Predictions of a model fitted to DFT for real and hypothetical materials (not calculations).

With ML-r2SCAN meta-GGA, we obtain for Ba3Pt3Zn in Cmcm a resistivity times mean free path along worst axis of 43 ×10⁻¹⁶ Ω m².
With ML-r2SCAN meta-GGA, we obtain for CrCo8 in Cmmm a spin polarisation at Fermi level of -62 %.
With ML-r2SCAN meta-GGA, we obtain for Hf4ZrCu3As8 in I4/mmm an interband ε2 (3 eV) of 14.
Calculations on the MgSTe (68.75% Te)/MgSeTe (37.5% Te) interface on GaSb(001) with ML-HSE06 + spin-orbit coupling yield a predicted second layer's gap of 2.9 eV.
With ML-r2SCAN meta-GGA, we obtain for BaIrSi in Cmce an interband ε2 (0.5 eV) of 27.
With ML-r2SCAN meta-GGA, we obtain for BeNiSn2As4 in I-4 a largest longitudinal d of 1 pC/N.
With ML-r2SCAN+rVV10, we obtain for C5H4FeN3O in Pnma a vibrational free energy (100 K) of 178 meV/atom.
Calculations on Li8Sc4Ge4Sb3Te6 in P4/mmm with ML-r2SCAN+rVV10 yield a colour CIELAB (L*) of 69.
Calculations on Ir on the vanadium site (Ir_V) in Sr2VN3 in C2/c (growth conditions giving the lowest defect formation energy) with ML-r2SCAN with HSE06 band edges (remark: further charges may be stable) yield a formation energy with Fermi level at valence band top (charge +1) of 0.7 eV.
Calculations on KPrO2 in I41/amd with ML-r2SCAN meta-GGA yield a highest polar longitudinal frequency of 524 cm-1.
Calculations on CaAg2In2 in C2/m with ML-r2SCAN meta-GGA yield a Debye temperature of 174 K.
Calculations on Cu2MnSc3Se8 in R-3m with ML-r2SCAN meta-GGA yield a log moment slope with log volume of 0.5.
With ML-r2SCAN meta-GGA, we obtain for Mn6CoPd in P4/mmm a reflectance (633 nm) of 57 %.
With ML-r2SCAN meta-GGA, we obtain for SrB2C6 in Fmm2 a highest phonon frequency of 1486 cm-1.
With ML-r2SCAN+rVV10 with HSE06 band edges, we obtain for P63/m Nb3Te4(10-10) on Pnma GeSe(100) (remark: this method failed a lab check) a hole barrier of 0.8 eV.
Calculations on Ti3Zn2Ta in P4/mmm with ML-r2SCAN meta-GGA yield an elastic constant (C33) of 151 GPa.
With ML-r2SCAN+rVV10 shifted to the HSE06 gap, we obtain for Cs2Ga2PuO6 in C2/m a refractive index at 589 nm of 1.8.
With ML-r2SCAN+rVV10, we obtain for SbB2 in C2/m a highest plasma frequency of 6.3 eV.
Calculations on Sc8As3Sb3S in R-3m with ML-r2SCAN meta-GGA yield an elastic constant (C13) of 48 GPa.
Calculations on CuGe2Sb2 in P3m1 with ML-r2SCAN+rVV10 yield an elastic constant (C33) of 72 GPa.
Calculations on Hf5AgGa4 in P4/mmm with ML-r2SCAN meta-GGA yield a Poisson ratio of 0.32.
Calculations on BiSbSn2S5 in Cmc2_1 with ML-r2SCAN shifted to the HSE06 gap + spin-orbit coupling yield an onset of direct absorption at 10 per μm of 1.4 eV.
With ML-r2SCAN meta-GGA, we obtain for Sc2WPd3 in P6_3/mmc an interband ε2 (1.25 eV) of 34.
Calculations on Mg3Mo2Au in P4/mmm with ML-r2SCAN meta-GGA yield an interband ε2 (1.25 eV) of 35.
With ML-r2SCAN+rVV10 shifted to the HSE06 gap, we obtain for Cs3Sb2Br6I3 in P-3m1 a refractive index at 589 nm (across c) of 2.5.
Calculations on La6H9IrSO in P21/c with ML-r2SCAN+rVV10 shifted to the HSE06 gap yield a refractive index at 589 nm of 3.0.
Calculations on a film of Sn(100) on OsO2(110) with ML-r2SCAN+rVV10 (remark: this method failed a lab check) yield a work of adhesion (at most twice the metal's surface energy) of 1.2 J/m².
With ML-r2SCAN+rVV10, we obtain for N4O6S4 in I-4c2 a hole mass (along c) of 5 m_e.
With ML-r2SCAN meta-GGA, we obtain for BaMgPt2Ga2 in P-3m1 a universal anisotropy index of 1.1.
Calculations on Ge3ZnSi4Se12 in R3 with ML-r2SCAN meta-GGA yield a magnetic moment of 0.00 μB/atom.
With ML-r2SCAN meta-GGA, we obtain for SrCaAl4O8 in Cm a Debye temperature of the mean phonon frequency of 832 K.
Calculations on Ca7LaPt2 in C2/m with ML-r2SCAN meta-GGA yield a resistivity times mean free path along best axis of 30 ×10⁻¹⁶ Ω m².